Surrogate-model predictions

- polar orthorhombic hafnium oxide, iodine diffusing interstitially, q = -1: ML-r²SCAN migration barrier 1.13 eV
- HfZrO4 (space group Pc), Mn migration by the interstitial mechanism, ordered ferroelectric, charge +3: surrogate r²SCAN migration barrier 2.22 eV
- tetragonal zirconia, gallium diffusing interstitially, q = +3: ML-predicted r²SCAN migration barrier 1.92 eV
- orthorhombic yttrium fluoride, palladium diffusing interstitially, q = 0: ML-estimated HSE06 migration barrier 0.62 eV
- diamond-cubic silicon, Va$_\text{Si}$-mediated In$_\text{Si}$ diffusion, q = -2: surrogate r²SCAN migration barrier 1.65 eV
- zinc-blende cadmium telluride, Va$_\text{Cd}$-mediated Sb$_\text{Cd}$ diffusion, q = -1: ML-predicted r²SCAN migration barrier 1.38 eV
- TiO2 (space group P42/mnm), Ta migration by the interstitial mechanism, rutile, charge +5: ML-estimated r²SCAN migration barrier 1.38 eV
- zinc-blende gallium arsenide, tantalum diffusing interstitially, q = +1: estimated r²SCAN migration barrier 1.63 eV